According to ML-r²SCAN, amorphous Fe78Ti19Nb3 (remark: a learned potential made the glass) has a mass density ρ$_{m}$ of 7.10 g/cm3.
At the ML-r2SCAN+rVV10 level, amorphous La37Cr30Te27W6 oxide (remark: a learned potential made the glass) shows a mass density ρ$_{m}$ of 5.52 g/cm3.
At the ML-r²SCAN level, melt-quenched amorphous Fe$_{79}$W$_{4}$B$_{17}$ (remark: a learned potential made the glass) shows a mass density ρ$_{m}$ of 8.10 g/cm3.
According to ML-r2SCAN+rVV10, amorphous Fe71Ge19Zn6Al4 oxide (remark: a learned potential made the glass) has a mass density ρ$_{m}$ of 4.92 g/cm3.
At the ML-r2SCAN+rVV10 level, amorphous As75Al17Mg8 oxide (remark: a learned potential made the glass) shows a mass density ρ$_{m}$ of 3.85 g/cm3.
According to ML-r2SCAN+rVV10, glassy Si$_{0.76}$Al$_{0.15}$B$_{0.09}$O$_{0.825}$N$_{0.703}$ (remark: a learned potential made the glass) has a mass density ρ$_{m}$ of 2.69 g/cm3.
According to ML-r2SCAN+rVV10, amorphous Si12Se81S7 (remark: a learned potential made the glass) has a mass density ρ$_{m}$ of 3.76 g/cm3.
At the ML-r²SCAN level, melt-quenched amorphous Co$_{85}$P$_{12}$C$_{3}$ (remark: a learned potential made the glass) shows a mass density ρ$_{m}$ of 8.37 g/cm3.